Learned estimates of DFT results for known or invented materials.

ML-r²SCAN+rVV10 gives a film of Sr3As4(010) [Fdd2] on Bi2SiO5(100) [Cmc2_1] (remark: this method failed a lab check) a work of separation per unit area of 1.24 J m⁻². ML-r²SCAN+rVV10 predicts that a film of HgI2(001) [P4_2/nmc] on Au(100) [Fm-3m], lattice match 4 (remark: this method failed a lab check) has a work of separation per unit area of 0.66 J m⁻². ML-r²SCAN+rVV10 gives a film of Ba4As2O(001) [I4/mmm] on HfO2(001) [P4_2/nmc], lattice match 4 (remark: this method failed a lab check) a work of separation per unit area of 0.89 J m⁻². ML-r²SCAN+rVV10 gives a film of BaMg2Bi2(0001) [P-3m1] on Cs2PdF4(111) [P4/mmm] (remark: this method failed a lab check) a work of separation per unit area of 1.05 J m⁻². ML-r²SCAN+rVV10 gives Cmc21 Ge2ON2(110) on Pm-3m SrTiO3(100) (remark: this method failed a lab check) a work of separation per unit area of 2.02 J m⁻². ML-r²SCAN+rVV10 gives a film of TiSi2(010) [Cmcm] on La2Hf2O7(110) [Fd-3m] (remark: this method failed a lab check) a work of separation per unit area of 1.08 J m⁻². ML-r²SCAN+rVV10 gives a film of AlGaAs2(100) [P-4m2] [zincblende (110)] on MnIr(112) [P4/mmm], lattice match 2 (remark: this method failed a lab check) a work of separation per unit area of 2.74 J m⁻². ML-r²SCAN+rVV10 gives a film of AlSb(110) [F-43m] on RuS2(100) [Pa-3] (remark: this method failed a lab check) a work of separation per unit area of 1.17 J m⁻².